ML-r²SCAN, quasi-harmonic to first order predicts that Fe2Si2O7 (C2/m) has an average linear CTE at 300 K (r2SCAN) of 3.6 10⁻⁶/K. ML-r²SCAN+rVV10 predicts that Ni2B(101) with a CoAl(110) overlayer (remark: this method failed a lab check) has an interfacial cleavage energy of 4.17 J m⁻². ML-DFT (r2SCAN) gives a (100)-oriented surface of La4Ni3C5 (C2/m) a C adsorption energy (r2SCAN) of 2.21 eV. ML-DFT (r2SCAN) predicts that Hf4Ir2Cu3 (C222) has a predicted band gap of 0.00 eV. ML-hybrid DFT (HSE06) predicts that antisite Se on the O sublattice (Se_{O}) in Ag4(SeO4)I2 (Pna2_1) (remark: further charges may be stable) has a (0/−) defect level above the top of the valence band of 1.70 eV. ML-hybrid DFT (HSE06) gives the O self-interstitial (O_{i}) in Ra4Sn3O10 (P-1) (remark: further charges may be stable) a (+/0) defect level above the top of the valence band of 0.75 eV. ML-DFT (r2SCAN) gives amorphous 82.1TiO2·12.6SiO2·5.3Ta2O5 (remark: a learned potential made the glass) a static dielectric constant of 23.3. ML-HSE06 + SOC gives the junction between GaAs0.3125P0.5Sb0.1875 and GaAs0.3125P0.6875 on a (001) GaP substrate (remark: this method failed a lab check) a conduction band discontinuity ΔEc (positive if higher in GaAs0.3125P0.6875) of 0.13 eV.